Estimates, from a fitted model

# ML-estimated fundamental gap [eV]; ML-estimated dielectric constant; ML-estimated Debye temperature [K]; ML-estimated atomic volume Ω [Å³/atom]
CuGeNd3Se7 1.9 16.1 235 24
Cs0.8Ca0.2Au 1.8 9.5 111 35
AlHgInS2Se2 2.3 11.4 205 25
Ga9Fe2Ge4HO24 3.3 11.0 511 11.1
HoNdO3 5.3 22.7 403 14.6
Ga0.77In0.23N 2.5 10.5 550 12.3
SiTe3Tl2 0.8 22.4 113 33
Ga5LiMg4Se12 2.7 9.3 235 24
YbVPd0.4O3.6 1.2 24.4 439 11.3
Al0.85In0.15N 4.6 9.9 769 11.1
MoNa2O6Sn 3.0 21.3 477 11.9
MoSe1.7Te0.3104P0.0096 1.4 14.6 244 21
WO2.41F0.59 3.4 41.2 323 13.4
Rb2S8Sn2Zn3 2.8 8.5 217 26
Cu5As2O10 (P21/c) 2.6 8.4 379 11.7
Cr0.85Hg0.15Br3 (R-3) 1.6 6.0 152 28
Dy0.1In0.9I3 2.3 8.0 112 41
Zn0.82Cd0.18Se 2.4 9.2 251 24
PS3 2.9 5.7 204 25
NbS7Yb3 1.7 19.0 271 21
CdMoN2 1.0 22.1 463 11.5
S5Sb2Zr 1.6 58 233 24
NaInBr0.7I3.3O12 4.2 10.3 228 15.8
Tl2Ga1.9Al0.1SnS6 2.4 16.2 191 26